Estimates for ideal, clean interfaces

Compound & Method & Remark & Result \\
\hline
Pt(111) on Zr-ended SrZrO3(101) (orthorhombic perovskite structure) & ML-estimated r2SCAN+rVV10 & this method failed a lab check: a work of adhesion's change between two substrates & work of separation (WoS) 1.43 J m-2 \\
F-43m BN(110) on Pm-3m LaAlO3(110) & ML-estimated r2SCAN+rVV10 & - & work of interfacial separation 2.07 J m-2 \\